Estimated by a model fitted to DFT

We ran surrogate HSE06 on the C_O-Li_Hf pair in monoclinic HfO2 (remark: shallow levels aren't counted) and found that its transition level below conduction band (+3/+1) is 3.33 eV. When the nearest-neighbour pair of the Ag_Ga substitutional defect and Li at an interstitial site in β-Ga2O3 is calculated with ML-estimated HSE06 (remark: shallow levels aren't counted), the transition level below conduction band (0/-1) is 2.73 eV. We ran ML-predicted HSE06 on substitutional Ge on the Hf sublattice paired with W substituting for Hf in Hf0.5Zr0.5O2 in hafnia's polar orthorhombic form, with Hf and Zr in alternate (001) planes (remark: shallow levels aren't counted) and found that its 0/-2 level below the conduction band minimum is 1.36 eV. We ran ML-estimated HSE06 on Pd on Si's site next to Se on Si's site in diamond cubic Si (Fd-3m) (remark: shallow levels aren't counted) and found that its distance of the +1/0 level below the conduction band is 0.43 eV. When the nearest-neighbour pair of one Ba atom in place of a host W atom and substitutional In on the W site in 2H-WSe2 (P63/mmc) is calculated with surrogate HSE06 (remark: shallow levels aren't counted), the transition level below conduction band (0/-1) is 1.13 eV. When the Cu_Sn-Re_Sn complex in rutile SnO2 (P42/mnm) is calculated with ML-estimated HSE06 (remark: shallow levels aren't counted), the charge transition level (+2/+1) below the conduction band minimum is 2.39 eV. We ran ML-predicted HSE06 on a complex of substitutional Ge on the Al site and the F_i defect at nearest-neighbour separation in α-Al2O3 (remark: shallow levels aren't counted) and found that its 0/-2 thermodynamic level below the CBM is 2.26 eV. We ran ML-estimated HSE06 on K at a site normally held by Ca next to Ga at a site normally held by Ca in CaF2 (Fm-3m) (remark: shallow levels aren't counted) and found that its +2/+1 thermodynamic level below the CBM is 8.78 eV. When a H interstitial defect next to a vanadium interstitial defect in zinc oxide ZnO is calculated with surrogate HSE06 (remark: shallow levels aren't counted), the transition level below conduction band (+2/0) is 0.07 eV. We ran ML-HSE06 on a complex of substitutional C on the Zn sublattice and a Be interstitial in ZnTe (F-43m) (remark: shallow levels aren't counted) and found that its E_C − ε(0/-2) is 0.24 eV. We ran surrogate HSE06 on interstitial lithium beside a Cu_Ga substitution in wurtzite GaN (remark: shallow levels aren't counted) and found that its 0/-1 thermodynamic level below the CBM is 2.14 eV. We ran surrogate HSE06 on a complex of an arsenic atom occupying a nitrogen site and manganese on the aluminum site in wurtzite AlN (P63mc) (remark: shallow levels aren't counted) and found that its transition level below conduction band (+2/+1) is 4.41 eV. When Mn on the Si sublattice adjacent to interstitial Cl in orthorhombic Si2N2O is calculated with estimated HSE06 (remark: shallow levels aren't counted), the distance of the 0/-1 level below the conduction band is 3.69 eV.